Surrogate-model predictions

The Sr_B substitutional defect as a nearest neighbour of one Ni atom in place of a host B atom in zinc-blende BAs was studied in surrogate HSE06, where its binding energy at E_F = the conduction band's bottom equals -0.15 eV.